| crystal | symmetry | method | wavelength of the dip in reflectivity [nm] |
|---|---|---|---|
| Ca5Ge3O | #140 | ML-DFT-r2SCAN | 580 |
| Hf5Rh4Pd | #123 | ML-DFT-r2SCAN | 458 |